Machine-learning estimates, not calculations

surrogate r2SCAN+rVV10 gives HfC(001) with a Mg(0001) overlayer (remark: this method has passed no lab check, and failed one on pairs that react) a work of separation of 1.53 J/m². surrogate r2SCAN+rVV10 gives AgCoO2(0001) covered by monoclinic MoO2(10-1) (remark: this method failed a lab check: work of separation) a work of separation of 1.27 J/m². surrogate r2SCAN+rVV10 gives Na(100) covered by YRh2(100) a work of separation of 1.37 J/m². surrogate r2SCAN+rVV10 predicts that MoSi-ended Mo3Si(001) with a Sr(001) overlayer (remark: this method has passed no lab check, and failed one on pairs that react) has a work of separation of 1.92 J/m². surrogate r2SCAN+rVV10 gives Cr3C(010) covered by Ti5Se4(110) a work of separation of 2.88 J/m². surrogate r2SCAN+rVV10 gives Dy2O3(110) covered by K2Pt(110) a work of separation of 0.97 J/m². surrogate r2SCAN+rVV10 gives TaAs2(20-1) covered by ZrTe(10-10) a work of separation of 0.48 J/m². surrogate r2SCAN+rVV10 predicts that Ge(100) covered by ZnP2(001) has a work of separation of 0.9 J/m². surrogate r2SCAN+rVV10 gives ScB2(11-20) covered by Fe4N(100) a work of separation of 4.81 J/m². surrogate r2SCAN+rVV10 gives MoB2(01−12) with a Fe(110) overlayer (remark: this method has passed no lab check, and failed one on pairs that react) a work of separation of 4.13 J/m². surrogate r2SCAN+rVV10 gives SrCaSi(100) covered by Nb(110) (remark: this method failed a lab check: work of separation) a work of separation of 1.3 J/m². surrogate r2SCAN+rVV10 predicts that Fm-3m Cu(111) on Fm-3m PbSe(100) (remark: this method failed a lab check: work of separation) has a work of separation of 1.34 J/m². surrogate r2SCAN+rVV10 gives HfTe3(001) covered by Hf5Al3N(10-10) a work of separation of 1.77 J/m². surrogate r2SCAN+rVV10 predicts that Mo3Ge(100) covered by β-W(100) has a work of separation of 6.42 J/m². surrogate r2SCAN+rVV10 gives P6/mmm NbB2(10-11) on Pm-3n Cr3Si(110) a work of separation of 4.86 J/m². surrogate r2SCAN+rVV10 predicts that Sr2NI(0001) covered by TiSi2(021) [Cmcm] (remark: this method failed a lab check: work of separation) has a work of separation of 0.2 J/m². surrogate r2SCAN+rVV10 predicts that Nb3B2(110) covered by LuRh2(110) has a work of separation of 4.78 J/m². surrogate r2SCAN+rVV10 gives NbP(101) covered by Nb2B3(010) a work of separation of 4.03 J/m². surrogate r2SCAN+rVV10 predicts that P63/mmc AuSn(0001) on Fm-3m Na2Te(111) (remark: this method failed a lab check: work of separation) has a work of separation of 0.74 J/m². surrogate r2SCAN+rVV10 predicts that NiSi2(110) covered by HoS(100) has a work of separation of 1.53 J/m². surrogate r2SCAN+rVV10 predicts that CdSnP2(100) covered by PaIr3(100) (remark: this method failed a lab check: work of separation) has a work of separation of 3.44 J/m². surrogate r2SCAN+rVV10 gives cubic LaAlO3(110) covered by IrO2(100) (remark: this method failed a lab check: work of separation) a work of separation of 3.24 J/m². surrogate r2SCAN+rVV10 predicts that NiSi2(111) with an In(101) overlayer (remark: this method has passed no lab check, and failed one on pairs that react) has a work of separation of 1.39 J/m². surrogate r2SCAN+rVV10 gives CrN(100) covered by PmPo(100) (remark: this method failed a lab check: work of separation) a work of separation of 1.32 J/m².